Surrogate-model predictions for known or invented materials:

At the ML-r2SCAN level, Ca3Cu on a-Al2O3 (remark: a learned potential made the glass) shows an unrelaxed interfacial separation energy per unit area of 2.66 J/m^2.
According to ML-r2SCAN, crystalline W3TaC4 on a-ZrO2 (remark: a learned potential made the glass) has an unrelaxed interfacial separation energy per unit area of 1.93 J/m^2.
According to ML-r2SCAN, crystalline Cu3Ta on a-Al2O3 (remark: a learned potential made the glass) has an unrelaxed interfacial separation energy per unit area of 2.34 J/m^2.
According to ML-r2SCAN, RuGa on a-Al2O3 (remark: a learned potential made the glass) has an unrelaxed interfacial separation energy per unit area of 0.87 J/m^2.
According to ML-r2SCAN, PtV on a-Al2O3 (remark: a learned potential made the glass) has an unrelaxed interfacial separation energy per unit area of 2.11 J/m^2.
At the ML-r2SCAN level, crystalline Ta3FeC4 on a-Al2O3, interfacial oxygen 7 nm⁻² (remark: a learned potential made the glass) shows an unrelaxed interfacial separation energy per unit area of 1.65 J/m^2.
At the ML-r2SCAN level, Hf3Rh on a-HfSiO4 (remark: a learned potential made the glass) shows an unrelaxed interfacial separation energy per unit area of 2.86 J/m^2.
At the ML-r2SCAN level, Cr3Ba on a-Al2O3 (remark: a learned potential made the glass) shows an unrelaxed interfacial separation energy per unit area of 1.94 J/m^2.
According to ML-r2SCAN, crystalline NbRu on a-Al2O3, interfacial oxygen 4.5 nm⁻² (remark: a learned potential made the glass) has an unrelaxed interfacial separation energy per unit area of 2.46 J/m^2.
At the ML-r2SCAN level, Sc3Zr on a-Al2O3 (remark: a learned potential made the glass) shows an unrelaxed interfacial separation energy per unit area of 4.43 J/m^2.
At the ML-r2SCAN level, Re on amorphous HfO2 (remark: a learned potential made the glass) shows an unrelaxed interfacial separation energy per unit area of 2.69 J/m^2.
At the ML-r2SCAN level, WSi on a-HfSiO4 (remark: a learned potential made the glass) shows an unrelaxed interfacial separation energy per unit area of 0.78 J/m^2.
According to ML-r2SCAN, Pd3Ta on amorphous SiO2 (remark: a learned potential made the glass) has an unrelaxed interfacial separation energy per unit area of 0.49 J/m^2.
According to ML-r2SCAN, RuSi on amorphous Al2O3 (remark: a learned potential made the glass) has an unrelaxed interfacial separation energy per unit area of 1.12 J/m^2.
According to ML-r2SCAN, Ru3Ti on amorphous Al2O3 with 4.5 O/nm² between them (remark: a learned potential made the glass) has an unrelaxed interfacial separation energy per unit area of 2.54 J/m^2.
According to ML-r2SCAN, Co3Mg on a-ZrO2 (remark: a learned potential made the glass) has an unrelaxed interfacial separation energy per unit area of 2.16 J/m^2.